Estimated by a model fitted to DFT

Within ML-predicted HSE06, the first-neighbour pair formed by substitutional Y on the Ga site and an extra Li atom between lattice sites in wurtzite GaN is found to have a binding energy (attraction positive) for Y_Ga(0) + Li_i(+1) → Y_Ga–Li_i(+1) of 0.11 eV. Within surrogate HSE06, Cd substituting for Al adjacent to the Hf-on-Al substitution in α-Al2O3 in R-3c (remark: shallow levels aren't counted) is found to have a ε(0/-1) − E_V of 7.22 eV. Within ML-predicted HSE06, the 1NN complex of a single Mg atom replacing C with N occupying one Si site in 4H-SiC in P63mc is found to have a binding energy, neutral complex from neutral partners of 3.85 eV. Within estimated r2SCAN, interstitial W diffusion in ZnS in F-43m (zinc-blende, charge +1) is found to have an energy barrier for diffusion (excluding formation) of 0.89 eV. Within surrogate HSE06, Ru on interstitial sites in charge state +4 in rhombohedral YOF is found to have a kinetic barrier to long-range diffusion of 2.46 eV. The Cl_O-F_O pair in rutile TiO2 was studied in surrogate HSE06, where its energy gain upon Cl_O(+3) + F_O(+1) → Cl_O–F_O(+4) equals -0.04 eV. Substitutional Re on the Ga site and a vacancy on the P sublattice side by side in zinc-blende GaP in F-43m was studied in surrogate HSE06, where its reaction energy gain for Re_Ga(0) + v_P(-1) → Re_Ga–v_P(-1) equals 1.49 eV. Within estimated r2SCAN, interstitial Re [+1] in Si2N2O (orthorhombic) is found to have a hopping barrier for long-range diffusion of 0.96 eV. Na at a Ge site next to a P atom occupying a Ge site in germanium was studied in estimated HSE06, where its pair binding energy (Na_Ge(-3) + P_Ge(+1) → Na_Ge–P_Ge(-2)) equals 1.4 eV. Within ML-HSE06, the C_La-P_La pair in hexagonal La2O3 (remark: shallow levels aren't counted) is found to have a thermodynamic -1/-3 level above the valence band of 4.05 eV. A Se atom occupying an O site next to Zn replacing a Ga atom in β-Ga2O3 was studied in ML-HSE06, where its charge-conserving binding energy for Se_O(+2) + Zn_Ga(-1) → Se_O–Zn_Ga(+1) equals 1.25 eV. Within ML-estimated HSE06, a single Mo atom replacing W and the Te_Se substitutional defect on neighbouring sites in bulk 2H-WSe2 is found to have a binding energy (positive if they attract) (Fermi level at mid-gap) of -0.1 eV. Within ML-HSE06, the F_O-Na_Si pair in α-quartz SiO2 (remark: shallow levels aren't counted) is found to have a charge transition level (0/-1) below the conduction band minimum of 5.45 eV. Within surrogate HSE06, the nearest-neighbour pair of an interstitial C atom and substitutional Bi on the C site in diamond (remark: shallow levels aren't counted) is found to have a transition level above valence band (0/-1) of 3.54 eV. Within surrogate HSE06, the complex formed by phosphorus-site carbon and vanadium in an interstitial position in indium phosphide (remark: shallow levels aren't counted) is found to have a transition level above valence band (+1/0) of 1.01 eV. A complex of substitutional Mo on the Zn sublattice and Zr at a Zn site in cubic ZnSe was studied in ML-HSE06 (remark: shallow levels aren't counted), where its +1/0 level relative to the VBM equals 1.96 eV. The +3 state of Br on interstitial sites in monoclinic HfO2 was studied in surrogate HSE06, where its hopping barrier for long-range diffusion equals 2.47 eV. Ge_i^-2 in MgO in Fm-3m (rock-salt) was studied in estimated r2SCAN, where its migration barrier equals 1.16 eV. Within estimated HSE06, the Mg_Si substitutional defect next to the Al_Si substitutional defect in HfSiO4 in I41/amd (remark: shallow levels aren't counted) is found to have a position of the -2/-3 level above the VBM of 2.16 eV. A C_Cd substitution paired with a Ni_i interstitial in zinc-blende CdTe was studied in ML-estimated HSE06, where its fixed-charge binding energy for C_Cd(0) + Ni_i(0) → C_Cd–Ni_i(0) equals 0.62 eV. Interstitial Cr next to interstitial Cu in wurtzite ZnO was studied in estimated HSE06 (remark: shallow levels aren't counted), where its transition level above valence band (+3/+2) equals 0.94 eV. Within estimated r2SCAN, N_O bound to a nearest-neighbour O vacancy with charge +1 in tetragonal ZrO2 is found to have a kinetic barrier to long-range diffusion of 1.19 eV. Sb in interstitial configuration, q = -1 in zinc-blende ZnTe was studied in surrogate r2SCAN, where its energy barrier for diffusion (excluding formation) equals 0.77 eV. The C_N-Be_i complex in β-Si3N4 was studied in ML-estimated HSE06, where its binding energy of the complex formed via C_N(-1) + Be_i(0) → C_N–Be_i(-1) equals 0.43 eV. Within ML-estimated HSE06, the Ba_Ga-Ga_As pair in zinc-blende GaAs (remark: shallow levels aren't counted) is found to have a +1/0 level, VBM-referenced of 0.38 eV. Within surrogate HSE06, interstitially diffusing S with charge -2 in CaF2 in Fm-3m (fluorite-type) is found to have a migration barrier of 1.09 eV. One N atom in place of a host O atom with one P atom in place of a host O atom as its nearest neighbour in HfZrO4 in Pc (an ordered alloy) was studied in estimated HSE06 (remark: shallow levels aren't counted), where its ε(+8/+6) referenced to the valence band edge equals 0.81 eV. Within ML-predicted HSE06, one Ca atom in place of a host In atom adjacent to the Ga_i defect in InGaZnO4 in P2/m (an ordered alloy) is found to have a binding energy with the Fermi level at the conduction band's bottom of 1.2 eV. Within ML-HSE06, a nearest-neighbor pair of manganese at an yttrium site and a Ge_Y substitution in cubic Y2O3 in Ia-3 is found to have a binding energy for Ge_Y(-2) + Mn_Y(-1) → Ge_Y–Mn_Y(-3) of 0 eV. Within estimated r2SCAN, the Ge_Ir–V_Ir complex in fcc Ir is found to have a migration barrier of 2.14 eV. Within ML-r2SCAN, vacancy-mediated Sc diffusion in TiN in Fm-3m (rock-salt, on N's site, paired with a vacancy of N) is found to have an energy barrier for diffusion (excluding formation) of 3.58 eV. The H interstitial in the first coordination shell of a single Ca atom replacing B in cubic BN was studied in surrogate HSE06 (remark: shallow levels aren't counted), where its thermodynamic 0/-2 level above the valence band equals 5.29 eV.